Estimated by a model fitted to DFT

compound, functional, remark, work of separation [J m⁻²]
CoAl (100) [Pm-3m] grown on V2AlC (0001) [P63/mmc], ML-r2SCAN+rVV10, -, 5.9
Nb5B6 (010) [Cmmm] grown on NbRu (101) [P4/mmm], ML-r2SCAN+rVV10, -, 4.6
V (110) [Im-3m] grown on PtO2 (110) [Pnnm], ML-r2SCAN+rVV10, this method failed a lab check: work of separation, 6
Pd3Te2 (010) [Cmcm] grown on LaCuOS (001) [P4/nmm], ML-r2SCAN+rVV10, this method failed a lab check: work of separation, 1.5
Bi (0001) [R-3m] grown on InSe (0001) [P63/mmc], ML-r2SCAN+rVV10, this method failed a lab check: work of separation, 0.3
FeNi3 (100) [Pm-3m] grown on HgIn (11-20) [R-3m], ML-r2SCAN+rVV10, -, 2.4
ZrGe (001) [Pnma] grown on Ti2GaN (0001) [P63/mmc], ML-r2SCAN+rVV10, -, 3.8
Hf2Te (100) [C2/m] grown on YH2 (110) [Fm-3m], ML-r2SCAN+rVV10, -, 1.5
MnSb (10-11) [P63/mmc] grown on W (110) [Pm-3n], ML-r2SCAN+rVV10, -, 3.7
Y5Si3 (0001) [P63/mcm] grown on RbPrSe2 (0001) [R-3m], ML-r2SCAN+rVV10, this method failed a lab check: work of separation, 0.8
SiO2 (110) [I-42d] grown on AgYTe2 (100) [P-421m], ML-r2SCAN+rVV10, -, 1.4
Rh (001)/Sr-terminated SrVO3 (001), ML-r2SCAN+rVV10, "this method has passed no lab check, and failed one on pairs that react", 1.4
YSi2 (001) [I41/amd] grown on BaTiO3 (100) [P4mm], ML-r2SCAN+rVV10, this method failed a lab check: work of separation, 1.6
LiPb (11-20) [R-3m] grown on CuAlS2 (110) [I-42d], ML-r2SCAN+rVV10, this method failed a lab check: work of separation, 0.7
Pm-3m YZn(111) on Pm-3m Ti3AlC(100), ML-r2SCAN+rVV10, -, 3
Sc3InN (100) [Pm-3m] grown on TaON (100) [P21/c], ML-r2SCAN+rVV10, this method failed a lab check: work of separation, 2.4
Y (0001)/layered boron nitride-type BN (0001), ML-r2SCAN+rVV10, this method failed its lab check, 0.4
Pm (0001) [P63/mmc] grown on PmPo (100) [Fm-3m], ML-r2SCAN+rVV10, -, 1.7
ZrO2 (110) [Fm-3m] grown on TiO2 (110) [P42/mnm], ML-r2SCAN+rVV10, -, 1.4
NbP (001) [I41md] grown on PtSb (10-10) [P63/mmc], ML-r2SCAN+rVV10, -, 2.6
I41/amd Sn(100) on P21/m Nb2Se3(10-1), ML-r2SCAN+rVV10, -, 0.5
Pt3Si (11-1) [C2/m] grown on As (0001) [R-3m], ML-r2SCAN+rVV10, -, 1.6
TbHg (111) [Pm-3m] grown on MoP2 (111) [Cmc21], ML-r2SCAN+rVV10, -, 2.7
Y2BiO2 (101) [I4/mmm] grown on BaCl2 (001) [Pnma], ML-r2SCAN+rVV10, this method failed a lab check: work of separation, 0.6
NdSe (100) [Fm-3m] grown on Ti2N (110) [P42/mnm], ML-r2SCAN+rVV10, -, 2.1
PtSe2 (0001) [P-3m1] grown on TaNi3 (001) [Pmmn], ML-r2SCAN+rVV10, -, 1.9
Rh (001)/LaB6 (111), ML-r2SCAN+rVV10, "this method has passed no lab check, and failed one on pairs that react", 3.4
Y4C5 (100) [Pbam] grown on Ru2Si (100) [Pnma], ML-r2SCAN+rVV10, -, 2.7
P63/mmc TiSe(10-10) on Pnnm CaBr2(010), ML-r2SCAN+rVV10, this method failed a lab check: work of separation, 0.6
Pm-3m MgAu(111) on Pm-3m PrCd(111), ML-r2SCAN+rVV10, -, 2.2
LaS (100) [Fm-3m] grown on CaAg (001) [Cmcm], ML-r2SCAN+rVV10, -, 0.9
MoP2 (010) [Cmc21] grown on Cu2ZnSiTe4 (103) [I-42m], ML-r2SCAN+rVV10, this method failed a lab check: work of separation, 0.7